Formula & Symmetry & Case & Method & Remark & Result \\
\hline
(TeO$_2$)$_{0.793}$(Nb$_2$O$_5$)$_{0.117}$(PbO)$_{0.089}$ glass & - & - & ML-r²SCAN+rVV10 & a learned potential made the glass & Young's modulus 48.2 GPa \\
CaGa$_9$ZrO$_{15}$(BO$_3$) & P$\bar{1}$, #2 & (01$\bar{1}$) face, from the bulk band edges & ML-r²SCAN & - & ionization potential 7.74 eV \\
AmSb$_5$O$_{12}$ & R$\bar{3}$m, #166 & $\mathrm{Am_{i}}$ & ML-HSE06 & further charges may be stable & transition level above valence band (+1/0) 2.63 eV \\
Mg$_{0.5}$Si$_{0.5}$O$_{1.04}$N$_{0.31}$ glass & - & - & ML-HSE06 & a learned potential made the glass & predicted gap with tail states 4.29 eV \\
Zr$_2$V$_5$SiB$_2$ & P4/mbm, #127 & - & ML-r²SCAN, quasi-harmonic to first order & - & mean linear thermal expansion at 300 K by r2SCAN 7.3 10⁻⁶/K \\
YSc$_3$S$_4$ (010) surface & Cmmm, #65 & - & ML-r²SCAN & - & work function 2.49 eV \\
LaZr$_3$N$_4$ & P6$_3$/mmc, #194 & - & ML-HSE06 & - & predicted band gap 0.00 eV \\
Y$_2$MgHfS$_6$ & P2$_1$/c, #14 & Y and Hf on each other's sites, charge: 0 & ML-r²SCAN+rVV10 & - & energy to exchange two nearby atoms 0.86 eV \\
Zr2H3O7PU & P21/c & - & ML-HSE06 & - & predicted band gap 2.50 eV \\
cubic aluminium nitride & F$\bar{4}$3m, #216 & $\mathrm{C_{N}}$ & ML-DD-RSH-CAM & further charges may be stable & transition level above valence band (+1/0) 1.51 eV \\
Ti host with Co solute at T = 500 K & - & - & ML-r²SCAN & - & free energy of segregation to grain boundaries -0.66 eV \\
Co$_7$CuSi$_8$ & P$\bar{6}$2m, #189 & - & ML-r²SCAN & without LO-TO splitting & highest zone-center phonon frequency 462 cm⁻¹ \\
junction between strontium hafnate and sodium niobate on CaTiO$_3$(001) & - & - & an ML model of a dielectric-dependent hybrid + spin-orbit coupling & this method failed a lab check & hole barrier from the first layer into the second -0.10 eV \\
amorphous Sb42S33Te25 & - & - & ML-r²SCAN+rVV10 & a learned potential made the glass & Young's modulus 20.2 GPa \\
ZnBeO$_2$ (112) surface & I$\bar{4}$2d, #122 & - & an ML model of the study of adsorption in HSE06 (starting from r²SCAN's structures) & - & adsorption energy of H by HSE06 0.35 eV \\
(ZnO)$_{0.663}$(WO$_3$)$_{0.25}$(Ga$_2$O$_3$)$_{0.087}$ glass & - & - & ML-r²SCAN+rVV10 & a learned potential made the glass & density 5.87 g/cm³ \\
HfV2Co9 & R-3m & - & ML-r²SCAN & - & plasma frequency 2.75 eV \\
P6$_3$mc cadmium sulfide (11$\bar{2}$0)/P$\bar{3}$m1 barium magnesium niobate (11$\bar{2}$0) interface & - & - & ML-r²SCAN+rVV10 & this method failed a lab check & work of separation 0.81 J/m² \\
MgPd6Pt6 & P63mc & - & ML-r²SCAN & - & plasma frequency 4.04 eV \\
a-Hf$_{0.6}$Sr$_{0.4}$O$_{1.6}$/4H-SiC interface & - & - & ML-r²SCAN with hybrid band edges & a learned potential made the glass; this method failed a lab check & electron barrier 0.41 eV \\
Ge$_{22}$Sb$_{28}$Te$_{39}$S$_{11}$ glass (at.%) & - & - & an ML model of a learned potential & - & density 5.46 g/cm³ \\
C$_{10}$F$_{10}$V & P2$_1$/c, #14 & - & ML-r²SCAN+rVV10 & - & mean electron effective mass 5.8 electron masses \\
AgVF$_6$ & P4$_2$/mcm, #132 & - & ML-r²SCAN & - & mean electron effective mass 13.1 electron masses \\
Li$_2$PrAlO$_4$ (112) surface & I$\bar{4}$2m, #121 & from the bulk band edges & ML-HSE06 & 4f levels left out & ionization potential 7.13 eV \\